- CaSr4O5 [I4/mmm]: ML-r²SCAN ab-plane hole mass 1.71 m_e
- V6WRu [I4/mmm]: ML-r²SCAN stiffness matrix element C44 66.3 GPa